Machine-learning estimates for known or invented materials (not calculations):

| crystal | functional | density [g/cm3] |
|---|---|---|
| amorphous Sb16Si9Se75 | an ML model of a learned potential | 4.37 |
| 72MgO–18SrO–10SiO2 glass (mol%) | an ML model of a learned potential | 3.29 |
| 87.6SiO2–12.4La2O3 glass (mol%) | an ML model of a learned potential | 3.13 |
| Si8Ge2S90 glass | an ML model of a learned potential | 1.92 |
| amorphous Si75Ta19Al6 oxynitride with 32% N | an ML model of a learned potential | 3.69 |
| 75.3SrO–17.6Al2O3–7.1SiO2 glass (mol%) | an ML model of a learned potential | 3.94 |
| amorphous As93Ta7 oxide | an ML model of a learned potential | 3.85 |
| 66.7SiO2–22Al2O3–11.3Y2O3 glass (mol%) | an ML model of a learned potential | 2.92 |
| Ge30Se48Ga22 glass | an ML model of a learned potential | 4.72 |
| amorphous As16Ge13Si14S57 | an ML model of a learned potential | 2.47 |
| amorphous As29Ge14Se57 | an ML model of a learned potential | 4.13 |
| Sb35Te65 glass | an ML model of a learned potential | 6.08 |